# Predictions of a model fitted to DFT (not calculations)

With ML-r²SCAN with HSE06 band edges, we obtain for the ZrMo₂/BeTe(110) interface (remark: this method failed a lab check) an n-type SBH of 1.36 eV.
Calculations on the Nb₃Ge/AlSb(001) interface with ML-r²SCAN with HSE06 band edges (remark: this method failed a lab check) yield an n-type SBH of 1.02 eV.
With ML-r²SCAN with HSE06 band edges, we obtain for RuZn3 on GaP(110) (remark: this method failed a lab check) an n-type SBH of 1.25 eV.
With ML-r²SCAN with HSE06 band edges, we obtain for the Hf₅Si₃/InGaAs₂(001) interface (remark: this method failed a lab check) an n-type SBH of -0.05 eV.
With ML-r²SCAN with HSE06 band edges, we obtain for Ir on diamond(001) (remark: this method failed a lab check) an n-type SBH of 4.55 eV.
With ML-r²SCAN with HSE06 band edges, we obtain for the GdB₂/InAlAs₂(001) interface (remark: this method failed a lab check; 4f levels left out) an n-type SBH of 0.31 eV.
Calculations on V3Pt on AlN(0001) with ML-r²SCAN with HSE06 band edges (remark: this method failed a lab check) yield an n-type SBH of 2.61 eV.
Calculations on the LaIr₅/β-Ga₂O₃(001) interface with ML-r²SCAN with HSE06 band edges (remark: this method failed a lab check) yield an n-type SBH of 0.37 eV.
With ML-r²SCAN with HSE06 band edges, we obtain for the TiC/Ge(111) interface (remark: this method failed a lab check) an n-type SBH of 0.49 eV.
Calculations on the Ca₂In/H-terminated diamond(111) interface with ML-r²SCAN with HSE06 band edges (remark: this method failed a lab check) yield an n-type SBH of 3.70 eV.
Calculations on the ReSi/AlGaN₂(0001) interface with ML-r²SCAN with HSE06 band edges (remark: this method failed a lab check) yield an n-type SBH of 1.15 eV.
With ML-r²SCAN with HSE06 band edges, we obtain for the Sc₃FeC₄/6H-SiC(0001̄) interface (remark: this method failed a lab check) an n-type SBH of 1.02 eV.